formula  space group  system  theory  remark  result
Pd(001)–ZnF2(110) interface  -  -  ML-r2SCAN+rVV10  this method failed a lab check  work of separation 0.8 J/m²
glassy Ta–Co–Si (45 at.% Ta, 36 at.% Co and 19 at.% Si)  -  -  ML-DFT (r2SCAN)  a learned potential made the glass; the modulus is about 15% above a fully relaxed glass's  Young's modulus 187 GPa
CuGaVO5  Pnma  -  ML-DFT (r2SCAN)  -  static dielectric constant 11
Ca2Zn4S3O3  C222  -  ML-DFT (r2SCAN)  -  electronic permittivity by r2SCAN 4.7
KLaTeO4  P-421m  -  ML-hybrid DFT (HSE06)  -  predicted band gap 3.8 eV
Hf3W3Bi2  R32  (02-21) surface  ML-DFT (r2SCAN)  -  surface energy 1.6 J/m2
Rb5K4Pt2C4I5 (310) surface  C2/m  -  ML-DFT (r2SCAN)  -  ionization energy 3.1 eV
Y6AsP2Se3  C2/m  neutral Y vacancy, Y-rich  ML-DFT (r2SCAN)  -  formation energy 2.4 eV
Nb–Te–Se glass (17 at.% Nb, 29 at.% Te and 54 at.% Se)  -  -  ML-r2SCAN+rVV10  a learned potential made the glass  Young's modulus 21 GPa
amorphous Sn57P29Ag14 oxide  -  -  ML-r2SCAN+rVV10  a learned potential made the glass  density 5.4 g/cm³
LiAuRu2Se5  Cm  -  ML-r2SCAN+rVV10  -  formation energy -0.4 eV/atom
amorphous SiO2 covered by crystalline AlIr  -  -  ML-DFT (r2SCAN)  a learned potential made the glass; this method failed a lab check  effective work function 4.3 eV